About these data: all values are estimated by a machine-learned model of the named method and are neither calculated nor measured. Some random noise has been added.

For a vacancy left by a missing Mo atom with the Hf_Mo substitutional defect as its nearest neighbour in monolayer MoS2, the ML-predicted HSE06 association energy (energy released on pairing, with all species neutral) is 0.6 eV.
The ML-predicted HSE06 number for the pair stabilization energy (energy saved by combining two neutral defects into a neutral complex) of a defect pair in silicon with substitutional Pt on the Si site next to the Cr interstitial is 2.0 eV.
In the case of Be substituting for Ge at the junction of EuSi2 and Ge(110) (remark: an idealized interface), the interface segregation energy from ML-predicted r2SCAN is -0.94 eV.
The ML-predicted HSE06 functional places the neutral-pair binding energy for substitutional Pd on the Si site next to substitutional La on the Si site in Si at about 1.98 eV.
